MoNbF -> ML-estimated bulk modulus: 162 GPa
Typical ML-estimated compression modulus of MnK0.1Li0.9O2: 158 gigapascals
So the ML-estimated modulus of compression of FeGaBaF7 is 102 GPa.
Does anyone have the ML-estimated bulk modulus of Fe6Ni handy?
It's 150 GPa.
NiAsCd is characterized by an ML-estimated compression modulus of 98 GPa.
This thesis concerns SnAl2Se, which has an ML-estimated bulk modulus B of 47.9 GPa.
% Al4Pr2Rb3: ML-estimated incompressibility = 17.2 GPa
The ML-estimated bulk modulus B of La2IrMg8 lies near 45.7 gigapascals.